Machine-learning estimates, not calculations

[ML-predicted HSE06] rutile TiO2, Nb_Ti-Se_O complex: binding energy (positive if they attract) (Nb_Ti(+1) + Se_O(0) → Nb_Ti–Se_O(+1)) = -0.07 eV
[surrogate r2SCAN] SnO, -1 state of the H interstitial, tetragonal: rate-limiting migration barrier = 0.56 eV